crystal, symmetry, functional, formation energy [eV/atom]
MnB2S4O16, P2_1/c, ML-r2SCAN+U+rVV10, -1.73